We used a machine-learned model to estimate what the named method would give for every value below; these are not calculations or measurements. Some random noise has been added.

The ML-estimated r2SCAN+rVV10 relaxed work of separation for the interface between TiN(001) and LiTaO3(11-20) (lithium niobate type) containing oxygen impurities at 6.2e14 cm⁻² (remark: this method failed a lab check: a work of adhesion's change between two substrates) is 2.1 J m-2.
The binding energy (positive if they attract) (between neutral defects) obtained with ML-estimated HSE06 for a Mn–Mn defect pair (Mn_{i}–Mn_{i}) in HfO4Zr (Pc, long-range-ordered alloy) is 0.7 eV.
We consider Ta(110) bonded to C-terminated Ti3AlC(111) (antiperovskite type) with 5.0 sulfur atoms per square nanometre in between (remark: not checked against measurements), for which the ML-estimated r²SCAN separation energy per unit area (after relaxation, impurity kept on the side that minimizes the energy) is about 2.7 J m-2.
What does ML-estimated r²SCAN give for the work of separation (relaxed, with the impurity staying on whichever surface gives the lower energy) of the TiN(001)/TaSi2(10-11) (C40 type) interface after the addition of a sheet density of 9.0e14 oxygen atoms per cm² (remark: not checked against measurements)? about 0.94 J m-2.
The ML-estimated r²SCAN relaxed film-substrate work of separation for the Pd(001)/YTaO4(010) (M′-fergusonite type) stack with 4.7 atoms/nm² of boron between the layers (remark: not checked against measurements) is 0.6 J m-2.
